cubic Ti6CrIn2Mo3O4 (Fm-3m) by ML-r2SCAN meta-GGA → optical reflectivity R at 650 nm 55.9 %